Compound	Space group	Theory	Result
chalcopyrite CdSiSb2	-	ML-r2SCAN+rVV10 and r2SCAN	largest squared electromechanical coupling coefficient for thickness vibration 0.0 %
AlBe3AsTe3	No. 31	ML-HSEsol, of the electrons alone, at long wavelengths	n 2.7